These calculated values have been blurred a little, so none is exact

formula  space group  system  method  result
monoclinic HfO2  P21/c  complex of a Ca atom occupying a Hf site and Sc in place of one Hf atom  approximate HSE06  binding energy (positive if they attract) (Ca_Hf(-2) + Sc_Hf(-1) → Ca_Hf–Sc_Hf(-3)) -0.79 eV
alpha-Al2O3  R-3c  C_O-Ga_Al complex  approximate HSE06  ε(0/-1) referenced to the valence band edge 3.56 eV